Estimated by a model fitted to DFT

formula & space group & system & method & remark & result \\
\hline
zinc-blende InP & - & C-Na pair (C_P–Na_i) & ML-predicted HSE06 & - & binding energy of the complex (neutral pair from neutral constituents, energy cost of separating the pair) 1.74 eV \\
4H-SiC & - & Cl-Mg pair (Cl_C–Mg_C) & ML-HSE06 & - & binding energy of the complex ((Cl_C–Mg_C) (q = +1) from Cl_C (q = +2) + Mg_C (q = -1), energy cost of separating the pair) 2.79 eV \\
wurtzite AlN & P63mc & As on Al's site next to Ca on Al's site & estimated HSE06 & - & binding energy of the complex ((As_Al–Ca_Al) (q = +1) from As_Al (q = +2) + Ca_Al (q = -1), energy cost of separating the pair) 1.3 eV \\
HfZrO4 & Pc & Y on Hf's site next to a vacancy of Hf, an ordered alloy & surrogate HSE06 & shallow levels aren't counted & (3−/2−) triple acceptor level above the valence band 1.92 eV \\
BN & F-43m & Fe on B's site next to O on N's site & ML-predicted HSE06 & - & binding energy of the complex ((Fe_B–O_N) (q = -2) from Fe_B (q = -1) + O_N (q = -1), energy cost of separating the pair) 2.29 eV \\
rhombohedral LaAlO3 & R-3c, rhombohedral & La-Mn pair (La_O–Mn_i) & ML-HSE06 & - & binding energy of the complex ((La_O–Mn_i) (q = +7) from La_O (q = +5) + Mn_i (q = +2), energy cost of separating the pair) -1.16 eV \\
c-In2O3 & - & Ge-Se pair (Ge_In–Se_O) & ML-predicted HSE06 & - & binding energy of the complex ((Ge_In–Se_O) (q = +5) from Ge_In (q = +1) + Se_O (q = +4), energy cost of separating the pair) -0.68 eV \\
α-GaN & - & Sn-Sr pair (Sn_Ga–Sr_Ga) & ML-estimated HSE06 & - & binding energy of the complex (EF at the CBM, energy cost of separating the pair) 0.4 eV \\
rutile SnO2 & P42/mnm, tetragonal & Si-Cr pair (Si_O–Cr_i) & surrogate HSE06 & - & binding energy of the complex (neutral pair from neutral constituents, energy cost of separating the pair) 2.34 eV \\
B4 ZnO & - & Al-Fe pair (Al_Zn–Fe_Zn) & surrogate HSE06 & - & binding energy of the complex (EF at the VBM, energy cost of separating the pair) -0.54 eV \\
β-Si3N4 & P63/m & Hf on Si's site next to a vacancy of Si & ML-HSE06 & - & binding energy of the complex ((Hf_Si–V_Si) (q = +1) from Hf_Si (q = 0) + V_Si (q = 0) + h⁺, energy cost of separating the pair) 1.46 eV \\
alpha-Al2O3 & R-3c, rhombohedral & Li-O pair (Li_Al–O_i) & ML-estimated HSE06 & - & binding energy of the complex ((Li_Al–O_i) (q = -4) from Li_Al (q = -2) + O_i (q = -2), energy cost of separating the pair) -0.89 eV \\